Estimated by a model fitted to DFT

C-type yttrium(III) oxide, defect pair of niobium replacing yttrium and vanadium in an interstitial position
functional: ML-predicted HSE06
binding energy (positive if they attract) (Nb_Y(+2) + vanadium_i(+2) → Nb_Y–vanadium_i(+4)): -0.79 eV

m-hafnium dioxide, defect pair of arsenic replacing oxygen and a missing oxygen atom (As_O–V_O)
functional: ML-predicted HSE06
binding energy (positive if they attract) (Fermi level at the conduction band's bottom): 0.64 eV

zinc-blende GaAs in F-43m, Te on As's site next to interstitial C
functional: ML-HSE06
remark: shallow levels aren't counted
transition level below conduction band (+1/0): 0.62 eV

ZrSiO4 in I41/amd, Ga on Si's site next to W on Zr's site
functional: ML-HSE06
remark: shallow levels aren't counted
transition level above valence band (+1/0): 3.43 eV

elemental silicon, defect pair of a substitutional magnesium impurity and chromium in an interstitial position (Mg_Si–Crᵢ)
functional: ML-estimated HSE06
binding energy (positive if they attract) (Mg_Si(-2) + Cr_i(+1) → Mg_Si–Cr_i(-1)): 1.28 eV

α-quartz silicon dioxide in P3₂21, trigonal, defect pair of boron replacing silicon and copper replacing silicon (B_Si–Cu_Si)
functional: ML-predicted HSE06
remark: shallow levels aren't counted
transition level above valence band (0/-1): 1.59 eV

wurtzite beryllia in P6₃mc, hexagonal, defect pair of a missing oxygen atom and carbon in an interstitial position (V_O–Cᵢ)
functional: ML-predicted HSE06
binding energy (positive if they attract) (v_O(0) + C_i(-1) → v_O–C_i(-1)): 3.1 eV

alpha-Al2O3 in R-3c, La on Al's site next to Sr on Al's site
functional: ML-predicted HSE06
binding energy (positive if they attract) (between neutral defects): 0.63 eV

monoclinic zirconium oxide, defect pair of tungsten replacing zirconium and manganese in an interstitial position (W_Zr–Mnᵢ)
functional: ML-estimated HSE06
binding energy (positive if they attract) (W_Zr(+1) + Mn_i(+1) → W_Zr–Mn_i(+2)): 0.39 eV

β-Si3N4 in P63/m, Hf on Si's site next to P on Si's site
functional: surrogate HSE06
binding energy (positive if they attract) (between neutral defects): 0.95 eV

monoclinic gallia, defect pair of phosphorus replacing gallium and chlorine in an interstitial position (P_Ga–Clᵢ)
functional: ML-HSE06
remark: shallow levels aren't counted
transition level above valence band (+2/+1): 2.57 eV

aluminium nitride, defect pair of arsenic replacing nitrogen and yttrium replacing aluminum (As_N–Y_Al)
functional: ML-estimated HSE06
binding energy (positive if they attract) (Fermi level at the valence band's top): 0.96 eV